# Output of a DFT surrogate (not calculations)

non-crystalline Si₂₄.₂Al₆.₃Ba₅.₁Ca₃.₅O₅₀N₁₁; ML-r²SCAN (remark: a learned potential made the glass); static dielectric constant: 8
amorphous Ta60Pb29Hf11 oxide; ML-r²SCAN (remark: a learned potential made the glass); static dielectric constant: 20
non-crystalline B-Ca-Ba-O (cation ratio B:Ca:Ba = 70:22:8); ML-r²SCAN (remark: a learned potential made the glass); static dielectric constant: 7.3
amorphous Al36Ba32Hf32 oxide; ML-r²SCAN (remark: a learned potential made the glass); static dielectric constant: 13
non-crystalline Ti-Y-O (cation ratio Ti:Y = 71:29); ML-r²SCAN (remark: a learned potential made the glass); static dielectric constant: 27
amorphous Al60Si17La12Ca11 oxynitride with 17% N; ML-r²SCAN (remark: a learned potential made the glass); static dielectric constant: 11
non-crystalline Zr₃₅Y₃.₇La₂O₂₀.₈N₃₈.₅; ML-r²SCAN (remark: a learned potential made the glass); static dielectric constant: 29
non-crystalline germanium-arsenic-tellurium (20 at.% Ge, 61 at.% As and 19 at.% Te); ML-r²SCAN (remark: a learned potential made the glass); static dielectric constant: 19
amorphous Hf79Ge21 oxide; ML-r²SCAN (remark: a learned potential made the glass); static dielectric constant: 16
non-crystalline Sn-In-Al-O (cation ratio Sn:In:Al = 40:37:23); ML-r²SCAN (remark: a learned potential made the glass); static dielectric constant: 14
non-crystalline Te₂H₃ (2.113 g/cm3); ML-r²SCAN (remark: a learned potential made the glass); static dielectric constant: 16
non-crystalline germanium-arsenic-selenium (15 at.% Ge, 28 at.% As and 57 at.% Se); ML-r²SCAN (remark: a learned potential made the glass); static dielectric constant: 10
amorphous Ge19Se69Te12; ML-r²SCAN (remark: a learned potential made the glass); static dielectric constant: 10
amorphous B55Si33La12 oxide; ML-r²SCAN (remark: a learned potential made the glass); static dielectric constant: 5.8
non-crystalline Al-Nb-W-O (cation ratio Al:Nb:W = 62:24:14); ML-r²SCAN (remark: a learned potential made the glass); static dielectric constant: 11
non-crystalline titanium-germanium-hydrogen (70 at.% Ti, 27 at.% Ge and 3 at.% H, 2.071 g/cm3); ML-r²SCAN (remark: a learned potential made the glass); static dielectric constant: 17
non-crystalline nickel-silicon-nitrogen-hydrogen (10 at.% Ni, 31 at.% Si, 18 at.% N and 41 at.% H, 2.465 g/cm3); ML-r²SCAN (remark: a learned potential made the glass); static dielectric constant: 10
non-crystalline Hf₃₃.₃Si₁.₄O₅₇.₅N₇.₈; ML-r²SCAN (remark: a learned potential made the glass); static dielectric constant: 20
non-crystalline Ge₃₈.₁La₃.₃O₁₃.₅N₄₅.₁; ML-r²SCAN (remark: a learned potential made the glass); static dielectric constant: 12
amorphous C57Si22N21 at 2.903 g/cm³; ML-r²SCAN (remark: a learned potential made the glass); static dielectric constant: 13
non-crystalline Sn-Ge-In-O (cation ratio Sn:Ge:In = 62:24:14); ML-r²SCAN (remark: a learned potential made the glass); static dielectric constant: 14
amorphous cobalt-germanium (74 at.% Co and 26 at.% Ge); ML-r²SCAN (remark: a learned potential made the glass); static dielectric constant: 15
non-crystalline In-Zn-Ta-O (cation ratio In:Zn:Ta = 63:26:11); ML-r²SCAN (remark: a learned potential made the glass); static dielectric constant: 17
non-crystalline Zr-La-Y-Si-O (cation ratio Zr:La:Y:Si = 51:29:11:9); ML-r²SCAN (remark: a learned potential made the glass); static dielectric constant: 22
non-crystalline Si₃₃.₅Al₆.₄O₂₇N₃₃.₁; ML-r²SCAN (remark: a learned potential made the glass); static dielectric constant: 7.1
non-crystalline Ta-W-Si-O (cation ratio Ta:W:Si = 59:25:16); ML-r²SCAN (remark: a learned potential made the glass); static dielectric constant: 13
non-crystalline Hf/In-doped TiO₂ (9 cation % Hf and 5 cation % In); ML-r²SCAN (remark: a learned potential made the glass); static dielectric constant: 30
non-crystalline Zr/Ba-doped SiO₂ (3 cation % Zr and 2 cation % Ba); ML-r²SCAN (remark: a learned potential made the glass); static dielectric constant: 4.2
non-crystalline Si₂₂Ca₂₁.₂O₃₉.₇N₁₇; ML-r²SCAN (remark: a learned potential made the glass); static dielectric constant: 11
non-crystalline Al-Si-B-O (cation ratio Al:Si:B = 64:28:8); ML-r²SCAN (remark: a learned potential made the glass); static dielectric constant: 6.6
non-crystalline Zr-Ti-Ba-O (cation ratio Zr:Ti:Ba = 54:41:5); ML-r²SCAN (remark: a learned potential made the glass); static dielectric constant: 25
amorphous Hf39Al36W25 oxide; ML-r²SCAN (remark: a learned potential made the glass); static dielectric constant: 12